Wherever a method is named below, the value is a machine-learned estimate of what it would give, not a calculation or measurement. Some random noise has been added.

Our ML-hybrid DFT (HSE06) estimate of the pair binding energy (isolated defects minus complex) for neutral pair from neutral constituents for a Hf interstitial neighboring a Te substitutional on N in wurtzite aluminum nitride (P6_3mc, #186) is -1.0 eV.
The predicted association energy for neutral defects (positive means attraction) for the In-Bi pair (In(Zn)–Bi(O)) in wurtzite zinc oxide (P6₃mc), using ML-hybrid DFT (HSE06), is 1.1 eV.
We consider a vacancy with two Si on neighbouring lattice sites in diamond-cubic Ge (Fd-3m) after capturing an extra Hf atom between lattice sites, for which the ML-hybrid DFT (HSE06) trap binding energy (last interstitial only, all species neutral, positive if trapped) is 3.6 eV.
Note on a vacancy of As next to Mn on In's site in CuAu-I ordered InGaAs2 (P-4m2, an ordered alloy): binding energy of the complex (positive means attraction) for neutral pair from neutral constituents with ML-hybrid DFT (HSE06) is about 0.0 eV.
According to ML-hybrid DFT (HSE06), the overall cluster binding energy (all species neutral, positive when more stable than the fully separated parts) for a vacant site bordered by one S and one Al in substitutional positions in diamond cubic silicon (Fd-3m) equals 4.09 eV.
Note that the ML-DFT (r2SCAN) relaxed separation energy per unit area for the interface between Au(001) and NaF(001) containing H at an areal density of 10.5 nm^-2 (remark: not checked against measurements) is 0.3 J/m^2.
In this work, the binding energy of the complex (neutral pair from neutral constituents, positive = bound) for yttrium on a lattice site paired with niobium on a lattice site in α-Ge at the ML-hybrid DFT (HSE06) level is 2.72 eV.
Entry for Ru_Si-Nb_Si in zinc blende SiGe (long-range-ordered alloy): ML-hybrid DFT (HSE06) binding energy of the complex (neutral defects, energy cost of separating the pair) = 1.1 eV.
Result for the O–Se complex (O_Ge–Se_Ge) in zinc blende SiGe (No. 216, alloy in an ordered configuration), ML-hybrid DFT (HSE06) level, binding energy (neutral pair from neutral constituents, energy cost of separating the pair): 1.8 eV.
Using ML-DFT (r2SCAN), we find that the best-site segregation energy for substitutional Be on the Si site at the a-CaO/Si(001) interface (remark: an idealized interface; a learned potential made the glass) is about -0.9 eV.
For a film of CuAu(101) on NaF(001) with 9.6 H atoms per square nanometre at the interface (remark: this method failed a lab check: a work of adhesion's change between two substrates), the film-substrate work of separation (including relaxation, with the impurity remaining on the surface where it is more stable) at the ML-r2SCAN+rVV10 level of theory is 0.53 J/m^2.
Entry for the interface between NiAl(110) and ZrSi(111) containing 7.0 atoms of F per square nanometre (remark: not checked against measurements): ML-DFT (r2SCAN) work of separation after relaxation = 0.6 J/m^2.
For a substitutional Br atom next to the Nb interstitial in Ge, ML-hybrid DFT (HSE06) gives the association energy (positive = bound) for neutral defects as about 2.2 eV.
ML-DFT (r2SCAN) | the interface between Cr(110) and Na2O(111) containing a sheet density of 1.3e15 S atoms per cm² (remark: not checked against measurements) | work of separation | 0.5 J/m^2
